A fitted model's guesses for possibly hypothetical materials (not simulated directly)

- BaCuSH (P4/nmm), V_H, in the growth regime where the defect forms most readily: ML-r2SCAN with HSE06 band edges (remark: further charges may be stable) E_f(q = +1, EF = E_VBM) 0.2 eV
- CaAl2O(BO3)2 (R-3c), Fe_Ca, in the growth regime where the defect forms most readily: ML-r2SCAN with HSE06 band edges (remark: further charges may be stable) E_f(q = +1, EF = E_VBM) -1.0 eV
- Ba2SO (P42/mmc), Tb_Ba, in the growth regime where the defect forms most readily: ML-r2SCAN+rVV10 with HSE06 band edges (remark: further charges may be stable) E_f(q = +1, EF = E_VBM) -2.2 eV
- BaP8 (P-1), S_P, in the growth regime where the defect forms most readily: ML-r2SCAN with HSE06 band edges (remark: further charges may be stable) E_f(q = +1, EF = E_VBM) 0.8 eV
- Mg3WO6 (R-3), H_i, in the growth regime where the defect forms most readily: ML-r2SCAN with HSE06 band edges (remark: further charges may be stable) E_f(q = +1, EF = E_VBM) -2.4 eV
- KSe2O3 (Cc), F_O, in the growth regime where the defect forms most readily: ML-r2SCAN with HSE06 band edges (remark: further charges may be stable) E_f(q = +1, EF = E_VBM) -0.6 eV
- H2HfTe3 (C2/m), Gd_H, in the growth regime where the defect forms most readily: ML-r2SCAN with HSE06 band edges (remark: further charges may be stable) E_f(q = +1, EF = E_VBM) 2.1 eV
- SrCuScSe3 (P21/m), H_i, in the growth regime where the defect forms most readily: ML-r2SCAN with HSE06 band edges (remark: further charges may be stable) E_f(q = +1, EF = E_VBM) 1.2 eV
- magnesium orthovanadate (R-3m), H_i, in the growth regime where the defect forms most readily: ML-r2SCAN with HSE06 band edges (remark: further charges may be stable) E_f(q = +1, EF = E_VBM) -2.2 eV
- CaMgHgO3 (Imm2), O_i, in the growth regime where the defect forms most readily: ML-r2SCAN with HSE06 band edges (remark: further charges may be stable) E_f(q = +1, EF = E_VBM) 1.5 eV
- Tl3InTe2O (P21/m), F_Te, in the growth regime where the defect forms most readily: ML-r2SCAN+rVV10 with HSE06 band edges (remark: further charges may be stable) E_f(q = +1, EF = E_VBM) 0.4 eV
- scandium vanadate (I41/amd), Tm_Sc, in the growth regime where the defect forms most readily: ML-r2SCAN with HSE06 band edges (remark: further charges may be stable) E_f(q = +1, EF = E_VBM) -0.3 eV
- Na2PaUO6 (P21/c), V_O, in the growth regime where the defect forms most readily: ML-r2SCAN with HSE06 band edges (remark: further charges may be stable) E_f(q = +1, EF = E_VBM) -0.8 eV
- Ag2CdGeTe3Se (Cm), F_Te, in the growth regime where the defect forms most readily: ML-r2SCAN+rVV10 with HSE06 band edges (remark: further charges may be stable) E_f(q = +1, EF = E_VBM) 1.0 eV
- lanthanum oxyfluoride (P21/c), V_La, in the growth regime where the defect forms most readily: ML-r2SCAN with HSE06 band edges (remark: further charges may be stable) E_f(q = +1, EF = E_VBM) 4.0 eV
- Mg3P2Se8 (R-3m), interstitial Se, in the growth that favours it most: ML-r2SCAN with HSE06 band edges (remark: further charges may be stable) E_f(q = +1, EF = E_VBM) 0.7 eV
- Ge2MoO6 (P42/mnm), V_Ge, in the growth regime where the defect forms most readily: ML-r2SCAN with HSE06 band edges (remark: further charges may be stable) E_f(q = +1, EF = E_VBM) 4.5 eV
- PtP2O6 (Pmna), S_O, in the growth regime where the defect forms most readily: ML-r2SCAN with HSE06 band edges (remark: further charges may be stable) E_f(q = +1, EF = E_VBM) 1.5 eV
- InScO3 (Ibca), Sc_i, in the growth regime where the defect forms most readily: ML-r2SCAN with HSE06 band edges (remark: further charges may be stable) E_f(q = +1, EF = E_VBM) 1.3 eV
- WS2 (P63/mmc), Tm on W's site, in the growth that favours it most: ML-r2SCAN+rVV10 with HSE06 band edges (remark: further charges may be stable) E_f(q = +1, EF = E_VBM) 4.3 eV
- HgZnS2 (P-4m2), Li on Hg's site, in the growth that favours it most: ML-r2SCAN with HSE06 band edges (remark: further charges may be stable) E_f(q = +1, EF = E_VBM) 0.8 eV
- GeAs2Se4 (R-3m), V_As, in the growth regime where the defect forms most readily: ML-r2SCAN+rVV10 with HSE06 band edges (remark: further charges may be stable) E_f(q = +1, EF = E_VBM) 0.6 eV
- HfTl2SeS2 (P2), Nb on Hf's site, in the growth that favours it most: ML-r2SCAN+rVV10 with HSE06 band edges (remark: further charges may be stable) E_f(q = +1, EF = E_VBM) 0.1 eV
- SrAlO(LuO3) (Ccc2), Al_Sr, in the growth regime where the defect forms most readily: ML-r2SCAN with HSE06 band edges (remark: further charges may be stable) E_f(q = +1, EF = E_VBM) -1.1 eV
- BaSr3O4 (Cmmm), H_i, in the growth regime where the defect forms most readily: ML-r2SCAN with HSE06 band edges (remark: further charges may be stable) E_f(q = +1, EF = E_VBM) -1.4 eV
- InGa2As3 (Cc), Al on In's site, in the growth that favours it most: ML-r2SCAN+rVV10 with HSE06 band edges (remark: further charges may be stable) E_f(q = +1, EF = E_VBM) 0.7 eV
- Ba2La2O5 (C2/m), F_O, in the growth regime where the defect forms most readily: ML-r2SCAN with HSE06 band edges (remark: further charges may be stable) E_f(q = +1, EF = E_VBM) -3.1 eV
- BaAl4In3CuP8 (C2/c), V_P, in the growth regime where the defect forms most readily: ML-r2SCAN with HSE06 band edges (remark: further charges may be stable) E_f(q = +1, EF = E_VBM) 1.2 eV
- Y3ScO6 (R-3), F_O, in the growth regime where the defect forms most readily: ML-r2SCAN with HSE06 band edges (remark: further charges may be stable) E_f(q = +1, EF = E_VBM) -4.4 eV
- BaSrZn2O2Se2 (P3m1), N_Se, in the growth regime where the defect forms most readily: ML-r2SCAN with HSE06 band edges (remark: further charges may be stable) E_f(q = +1, EF = E_VBM) 2.6 eV
- bismuth telluride (C2/m), Zr_Bi, in the growth regime where the defect forms most readily: ML-r2SCAN+rVV10 with HSE06 band edges (remark: further charges may be stable) E_f(q = +1, EF = E_VBM) 0.2 eV
- CuCa2GaSe4 (I-42m), Cl_Se, in the growth regime where the defect forms most readily: ML-r2SCAN with HSE06 band edges (remark: further charges may be stable) E_f(q = +1, EF = E_VBM) 0.0 eV